ML estimates for possibly hypothetical materials.

Ba2PbOF6 in Cc, monoclinic by ML-r²SCAN => maximum thickness-shear-mode (TSM) coupling coefficient k² 2.6 %